Formula, Space group, Theory, Result
rhombohedral Sc10ZnO16, R3m, ML-r²SCAN, r2SCAN electronic dielectric constant 4.16
trigonal NaCsSi2O5, P-31c, ML-r²SCAN, high-frequency dielectric constant ε_∞ 2.50
monoclinic P2S3, P2_1/c, ML-r2SCAN and r2SCAN+rVV10, high-frequency dielectric constant ε_∞ 6.00
Zn8Al15VO32, R-3m, ML-r²SCAN, r2SCAN electronic dielectric constant 3.42